Values estimated by a neural network for possibly hypothetical materials (not simulated directly)

[an ML model of a dielectric-dependent hybrid + SOC] Sr0.5Ca0.5Hf0.25Sn0.75O3–YIn0.25Al0.75O3 heterointerface, pseudomorphic on Sr0.5Pb0.5Hf0.25Ge0.75O3(001) (remark: this method failed a lab check): hole barrier from the first layer into the second = -0.5 eV
[ML-DFT-HSE06] YWN3 in C2/c, C on N's site (remark: further charges may be stable): transition level above valence band (+1/0) = 1.0 eV